Within ML-r2SCAN+rVV10, monolayer InSe on HfTe2 is found to have a Wad (unrelaxed) of 0.26 J/m^2.